Task: estimate the ML-r²SCAN+rVV10 result for glassy La0.59Mg0.31Al0.1O1.345 (remark: a learned potential made the glass).
Answer: mass density (ρ) 5.35 g/cc

Q: What does ML-r²SCAN+rVV10 give for glassy Ga0.53In0.26Zn0.21O1.395 (remark: a learned potential made the glass)?
A: The mass density (ρ) is 5.77 g/cc.

Task: estimate the ML-r²SCAN+rVV10 result for glassy Si0.35Al0.25Zr0.25B0.15OxNy (N/(N+O) = 0.51) (remark: a learned potential made the glass).
Answer: mass density (ρ) 3.60 g/cc

Task: estimate the ML-r²SCAN+rVV10 result for glassy Si0.44Na0.34P0.13Ba0.09O1.465 (remark: a learned potential made the glass).
Answer: mass density (ρ) 2.77 g/cc

Q: What does ML-r²SCAN+rVV10 give for glassy Al0.58Sr0.42O1.29 (remark: a learned potential made the glass)?
A: The mass density (ρ) is 3.66 g/cc.

Task: estimate the ML-r²SCAN+rVV10 result for glassy Ti0.76Al0.21Zr0.03O1.895 (remark: a learned potential made the glass).
Answer: mass density (ρ) 3.85 g/cc

Q: What does ML-r²SCAN+rVV10 give for glassy Ge6S22Sb10Se62 (remark: a learned potential made the glass)?
A: The mass density (ρ) is 4.02 g/cc.

Task: estimate the ML-r²SCAN+rVV10 result for amorphous Zr29Ni29P24Si18 oxide (remark: a learned potential made the glass).
Answer: mass density (ρ) 3.86 g/cc

Q: What does ML-r²SCAN+rVV10 give for glassy Si0.81Hf0.19O2 (remark: a learned potential made the glass)?
A: The mass density (ρ) is 3.32 g/cc.

Q: What does ML-r²SCAN+rVV10 give for amorphous Hf84Al13Co3 oxide (remark: a learned potential made the glass)?
A: The mass density (ρ) is 8.84 g/cc.

Task: estimate the ML-r²SCAN+rVV10 result for amorphous Zr oxynitride with 33% N (remark: a learned potential made the glass).
Answer: mass density (ρ) 5.58 g/cc

Task: estimate the ML-r²SCAN+rVV10 result for glassy As16Ge36Te48 (remark: a learned potential made the glass).
Answer: mass density (ρ) 5.33 g/cc

Q: What does ML-r²SCAN+rVV10 give for glassy Ge3S9Te88 (remark: a learned potential made the glass)?
A: The mass density (ρ) is 5.49 g/cc.

Q: What does ML-r²SCAN+rVV10 give for glassy Sn0.59Zn0.21In0.2O1.69 (remark: a learned potential made the glass)?
A: The mass density (ρ) is 6.52 g/cc.

Q: What does ML-r²SCAN+rVV10 give for glassy Ge15In12Se73 (remark: a learned potential made the glass)?
A: The mass density (ρ) is 4.59 g/cc.

Q: What does ML-r²SCAN+rVV10 give for amorphous Zn51Sn31Al18 oxide (remark: a learned potential made the glass)?
A: The mass density (ρ) is 5.61 g/cc.

Q: What does ML-r²SCAN+rVV10 give for glassy In0.49Zn0.45Sn0.06O1.305 (remark: a learned potential made the glass)?
A: The mass density (ρ) is 6.41 g/cc.

Q: What does ML-r²SCAN+rVV10 give for glassy La0.69Al0.31O1.5 (remark: a learned potential made the glass)?
A: The mass density (ρ) is 5.52 g/cc.

Task: estimate the ML-r²SCAN+rVV10 result for amorphous P47Zn8Se45 (remark: a learned potential made the glass).
Answer: mass density (ρ) 3.66 g/cc

Task: estimate the ML-r²SCAN+rVV10 result for glassy Ge49Se13Te38 (remark: a learned potential made the glass).
Answer: mass density (ρ) 5.35 g/cc

Task: estimate the ML-r²SCAN+rVV10 result for glassy Ta0.33Hf0.25Si0.22Zr0.2O2.165 (remark: a learned potential made the glass).
Answer: mass density (ρ) 6.44 g/cc

Task: estimate the ML-r²SCAN+rVV10 result for amorphous Sb58S21Te21 (remark: a learned potential made the glass).
Answer: mass density (ρ) 5.47 g/cc

Q: What does ML-r2SCAN give for amorphous W64Co28Ta8 (remark: a learned potential made the glass)?
A: The mass density (ρ) is 16.52 g/cc.

Q: What does ML-r²SCAN+rVV10 give for amorphous Si40Ga23B19P18 oxide (remark: a learned potential made the glass)?
A: The mass density (ρ) is 2.64 g/cc.

Q: What does ML-r²SCAN+rVV10 give for glassy Ga0.66Al0.27Sn0.07O1.535 (remark: a learned potential made the glass)?
A: The mass density (ρ) is 4.88 g/cc.

Q: What does ML-r²SCAN+rVV10 give for glassy Sb41Ti59 (remark: a learned potential made the glass)?
A: The mass density (ρ) is 5.75 g/cc.

Q: What does ML-r²SCAN+rVV10 give for amorphous Si64Bi25Sr11 oxynitride with 35% N (remark: a learned potential made the glass)?
A: The mass density (ρ) is 4.49 g/cc.

Q: What does ML-r²SCAN+rVV10 give for amorphous Si81La17Ca2 oxide (remark: a learned potential made the glass)?
A: The mass density (ρ) is 3.06 g/cc.

Q: What does ML-r²SCAN+rVV10 give for amorphous Si50Al27Ca14Co9 oxynitride with 16% N (remark: a learned potential made the glass)?
A: The mass density (ρ) is 2.90 g/cc.

Q: What does ML-r2SCAN give for amorphous Ni66Hf10B24 (remark: a learned potential made the glass)?
A: The mass density (ρ) is 9.53 g/cc.

Task: estimate the ML-r2SCAN result for glassy B44Y53Zr3 (remark: a learned potential made the glass).
Answer: mass density (ρ) 4.28 g/cc

Task: estimate the ML-r²SCAN+rVV10 result for glassy Ge4In6Se59Te31 (remark: a learned potential made the glass).
Answer: mass density (ρ) 5.02 g/cc